Sr2TmBiO6 [P21/c], (111) surface by ML-DFT (r2SCAN) → γ_surf 1.2 J/m2
B2SeS2 [C2], (001) surface by ML-r²SCAN+rVV10 → γ_surf 0.3 J/m2
In7Ir [I4/mmm], (100) surface by ML-DFT (r2SCAN) → γ_surf 0.5 J/m2
ScW2Re2B4 [P63mc], (0001) surface by ML-DFT (r2SCAN) → γ_surf 3.2 J/m2
SrPdIn [C2/m], (20-1) surface by ML-RPBE → γ_surf 0.4 J/m2
PaHfC2 [Pnma], (001) surface by ML-DFT (r2SCAN) → γ_surf 2.0 J/m2
Ir2SiO7 [P2], (110) surface by ML-DFT (r2SCAN) → γ_surf 1.3 J/m2
BaAl4Te7 [R3m], (0001) surface by ML-r²SCAN+rVV10 → γ_surf 0.3 J/m2